Machine-learning estimates, not calculations

Formula  Theory  Remark  Result
CaAg(010)/cubic TaN(100)  ML-estimated r2SCAN+rVV10  -  work of separation (WoS) 1.24 J/m^2
Se(10-10)/BeF2(10-11)  ML-estimated r2SCAN+rVV10  -  work of separation (WoS) 0.25 J/m^2
P63/mmc Zr(0001) on Pm-3m BaMoO3(110)  ML-estimated r2SCAN+rVV10  -  work of separation (WoS) 3.08 J/m^2
Pd2B(101)/RuP2(010)  ML-estimated r2SCAN+rVV10  this method failed a lab check: work of separation  work of separation (WoS) 2.52 J/m^2
Er(10-10)/RbN3(112)  ML-estimated r2SCAN+rVV10  this method failed a lab check: work of separation  work of separation (WoS) 1.39 J/m^2
K2PtS2(011)/CdGeAs2(100)  ML-estimated r2SCAN+rVV10  -  work of separation (WoS) 0.48 J/m^2
InP(111)B/Fe2O3(0001)  ML-estimated r2SCAN+rVV10  -  work of separation (WoS) 1.47 J/m^2
Pm-3m LaCd(100) on Pm-3m LuPd(100)  ML-estimated r2SCAN+rVV10  -  work of separation (WoS) 2.7 J/m^2
YP(100)/CuAl(001)  ML-estimated r2SCAN+rVV10  -  work of separation (WoS) 1.78 J/m^2
CuAl2(101)/BaSnF6(11-20)  ML-estimated r2SCAN+rVV10  this method failed a lab check: work of separation  work of separation (WoS) 0.45 J/m^2
FeAl6(111)/TiSi(001)  ML-estimated r2SCAN+rVV10  -  work of separation (WoS) 2.44 J/m^2
Pbam Ca2SnO4(101) on R-3m AgInO2(01-12)  ML-estimated r2SCAN+rVV10  -  work of separation (WoS) 1.25 J/m^2
LiPd(10-10)/Sc2Si2O7(010)  ML-estimated r2SCAN+rVV10  this method failed a lab check: work of separation  work of separation (WoS) 1.65 J/m^2
IrO2(110)/PtS2(0001)  ML-estimated r2SCAN+rVV10  this method failed a lab check: work of separation  work of separation (WoS) 0.7 J/m^2
AlO2H(100)/FeAs2(101)  ML-estimated r2SCAN+rVV10  -  work of separation (WoS) 0.36 J/m^2
Rh(111) on a corundum-type Ga2O3(11−20) substrate  ML-estimated r2SCAN+rVV10  this method failed a lab check: a work of adhesion's change between two substrates  interfacial cleavage energy 1.75 J/m^2